Estimates from a network trained on simulations for materials that may not exist

[ML-r2SCAN] In₅As₂PSe₃ [Pmm2, no. 25]: largest harvesting figure = 0.36 GPa
[ML-r2SCAN+rVV10 and r2SCAN] AgCdGaTe₃ [Cm, no. 8]: largest harvesting figure = 0.12 GPa
[ML-r2SCAN+rVV10 and r2SCAN] ScTeS5 [P1]: largest harvesting figure = 1.95 GPa
[ML-r2SCAN+rVV10 and r2SCAN] WOF4 [I4]: largest harvesting figure = 2.78 GPa
[ML-r2SCAN+rVV10 and r2SCAN] RaCaMgSbAs [Cmc2₁, no. 36]: largest harvesting figure = 1.87 GPa
[ML-r2SCAN+rVV10 and r2SCAN] ordered Mg₀.₅Hg₀.₅Te [P-4m2, no. 115]: largest harvesting figure = 0.26 GPa
[ML-r2SCAN] RbTaB₂O₆ [Pmn2₁, no. 31]: largest harvesting figure = 3.89 GPa
[ML-r2SCAN+U and PBEsol+U] ZnMoO₃ [C222₁, no. 20]: largest harvesting figure = 1.39 GPa
[ML-r2SCAN] KMg(BH₄)₃ [Pna2₁, no. 33]: largest harvesting figure = 0.18 GPa
[ML-r2SCAN+rVV10 and r2SCAN] SrScU₂In₃S₁₁ [P1, no. 1]: largest harvesting figure = 1.80 GPa
[ML-r2SCAN+U and HSE06] NiAl₂S₄ [P4₁22, no. 91]: largest harvesting figure = 0.00 GPa
[ML-r2SCAN] ordered Mg₀.₂Zn₀.₈S [P3m1, no. 156]: largest harvesting figure = 1.13 GPa
[ML-r2SCAN] GaSbO4 [I41md]: largest harvesting figure = 0.00 GPa
[ML-r2SCAN] Gd₃InO₆ [Pmc2₁, no. 26]: largest harvesting figure = 2.81 GPa
[ML-r2SCAN] MgAl(BO₃)F₂ [P-62c, no. 190]: largest harvesting figure = 0.56 GPa
[ML-r2SCAN] FrClO₄ [F-43m, no. 216]: largest harvesting figure = 0.02 GPa
[ML-r2SCAN+rVV10 and r2SCAN] ZnGa₄S₇ [Pmn2₁, no. 31]: largest harvesting figure = 0.35 GPa
[ML-r2SCAN+U and HSE06] AsNi2MnO6 [R3]: largest harvesting figure = 3.68 GPa
[ML-r2SCAN+rVV10 and r2SCAN] CaHg₂F₁₂ [C2, no. 5]: largest harvesting figure = 0.51 GPa
[ML-r2SCAN] Na3Sc9N7Cl3O15 [F-43m]: largest harvesting figure = 1.77 GPa
[ML-r2SCAN] Mg₃In₅As₂PSe₉ [Pmm2, no. 25]: largest harvesting figure = 0.60 GPa
[ML-r2SCAN+rVV10 and r2SCAN] BaCaMgSbAs [Cmc21]: largest harvesting figure = 2.14 GPa
[ML-r2SCAN] Mg₂Ge₂As₃P [C2, no. 5]: largest harvesting figure = 0.19 GPa
[ML-r2SCAN] Li₂ZrSeO₆ [R3, no. 146]: largest harvesting figure = 4.51 GPa